| compound | symmetry | case | theory | result |
|---|---|---|---|---|
| CaZnTeS | No. 156 | - | ML-r2SCAN and r2SCAN+rVV10 | below-bandgap Fresnel reflectance 0.170 |
| LaHgIO6 | No. 149 | - | ML-DFT-r2SCAN | electron mass m* in the basal (ab) plane 0.49 m_e |
| HfCr3V8 | P3m1 | - | ML-DFT-r2SCAN | bulk modulus under hydrostatic loading 143 GPa |
| BiGeCl7 | No. 4 | - | ML-r2SCAN shifted to the HSE06 gap+SOC | refractive index at 589 nm 2.00 |
| IrPt9Zn2 | P4/mmm | - | ML-DFT-r2SCAN | min. plasma freq. 3.19 eV |
| Sr3ScTa3N8 | No. 166 | - | ML-DFT-r2SCAN | hole density-of-states effective mass 0.97 m_e |
| SrPd5Mn2 | No. 71 | - | ML-DFT-r2SCAN | reflectivity (633 nm) 54.9 % |
| Ca3BiV3O12 | No. 12 | - | ML-DFT-r2SCAN | estimated Eg^dir (with SOC) 3.06 eV |
| Cs2SrCa4O12 | No. 125 | - | ML-DFT-HSE06 | below-bandgap Fresnel reflectance 0.070 |
| Ba2Ni(AsO4)2 | No. 14 | - | ML-r2SCAN+U shifted to the HSE06 gap | long-wavelength index of refraction 1.75 |
| Na3Sc2(BO3)3 | No. 15 | - | ML-r2SCAN+SOC | conduction-band spin splitting Δc 0.0 meV |
| Ca2MgGaAgPd7 | No. 3 | - | ML-DFT-r2SCAN | Debye velocity 2.26 km/s |
| ZrNI | R-3m | at 300 K | ML-r2SCAN+rVV10 | four-phonon scattering as a percentage of all scattering of heat-carrying phonons 4.24 |
| Ba2Li6Mg3Bi2O13 | No. 2 | - | ML-DFT-r2SCAN | Ranganathan–Ostoja-Starzewski anisotropy index 0.40 |
| Tb3Al | No. 71 | - | ML-DFT-r2SCAN | tensile modulus 80 GPa |
| SiW17Se36 | No. 187 | - | ML-r2SCAN+rVV10 | volume 20.8 Å³ per atom |
| Ca2YNi7 | No. 115 | - | ML-DFT-r2SCAN | density of states at the Fermi level 0.70 per eV per atom |
| NbZnAl2 | Imma | - | ML-DFT-r2SCAN | reflectivity (633 nm) 47.3 % |
| BaNiIrP2 | No. 119 | - | ML-DFT-r2SCAN | R_min at the reflectivity dip 28.1 % |
| GaPN2 | C2/c | - | ML-DFT-r2SCAN | energy spacing of the two uppermost valence bands 0.549 eV |
| Pr(HF)(ScF4)2F | No. 11 | - | ML-DFT-r2SCAN | highest polar longitudinal optical phonon frequency 2970 cm^-1 |
| Ca2NiSiSn4 | No. 38 | - | ML-DFT-r2SCAN | real permittivity ε′ at 633 nm 2.5 |
| CsCuF3 | No. 221 | - | ML-r2SCAN shifted to the HSE06 gap | α_dir(589 nm) 0.0 per μm |
| Nd2MgSnO6 | No. 14 | absolute temperature 300 K | ML-DFT-r2SCAN | κL along c 5.5 W m-1 K-1 |
| AlNiRhIn | No. 216 | - | ML-DFT-r2SCAN | λ at the reflectance dip 489 nm |
| Zn2Ge6Hf | No. 123 | - | ML-DFT-r2SCAN | ε2^inter(1 eV) 52.5 |
| ordered Hf0.5Zr0.5Ge | No. 186 | - | ML-DFT-r2SCAN | reflectivity (550 nm) 48.0 % |
| HfAl3 | I4/mmm | - | ML-DFT-r2SCAN | ε2^inter(1.5 eV) 21.8 |
| Hf3Ti3CoSe2 | No. 65 | - | ML-DFT-r2SCAN | Debye velocity 3.20 km/s |
| GeSb4Te6Se | No. 164 | - | ML-r2SCAN+rVV10 | energy offset of the second conduction band from the first 0.08 eV |
| Cs2SiH5Cl | I4mm | - | ML-DFT-r2SCAN | electron mass m* in the basal (ab) plane 0.50 m_e |
| MnScAlS4 | No. 74 | absolute temperature 300 K | ML-DFT-r2SCAN | specific-heat-weighted anharmonic phonon linewidth in percent of frequency 2.11 |